# Values estimated by a neural network (not simulated directly)

orthorhombic CaCo₂SiC (Cmcm)
functional: ML-r2SCAN
ε_2 at 0.5 eV excluding the intraband (Drude) term: 31.0

ScZn3CdP2Se10 (I4/mmm), at 300 K
functional: ML-r2SCAN+rVV10
Γ_4ph as a percentage of Γ_total for heat-carrying phonons: 14.6

Cd4HgTe5 (I-4)
functional: ML-HSEsol, of the electrons alone, at long wavelengths
Δn: 0.005

triclinic C₁₆H₁₀S₂ (P1̄)
functional: ML-r2SCAN+rVV10
atomisation energy per atom: 5.34 eV/atom